Estimated by a model fitted to DFT

ML-HSE06 gives O on Al's site next to a vacancy of Al in alpha-Al2O3 (space group R-3c) a binding energy (attraction positive) for O_Al(-3) + v_Al(-3) → O_Al–v_Al(-6) of -1.68 eV. ML-predicted HSE06 gives Ti on Ge's site next to interstitial Fe in germanium a pair binding energy (Ti_Ge(0) + Fe_i(+1) → Ti_Ge–Fe_i(+1)) of 0.3 eV. ML-estimated HSE06 predicts that substitutional manganese on the calcium sublattice next to sulfur in place of one fluorine atom in fluorite CaF2 has an energy released by the reaction Mn_Ca(+2) + S_F(+4) → Mn_Ca–S_F(+6) of -1.59 eV. surrogate HSE06 gives the first-neighbour pair formed by substitutional Mg on the Sr site and an extra Be atom between lattice sites in tetragonal SrTiO3 (space group I4/mcm) a binding energy in the neutral charge state of 0.35 eV.